Within ML-r²SCAN, Re2Zr2GeB8 (space group Cm) is found to have an elastic constant (C33) of 471 GPa.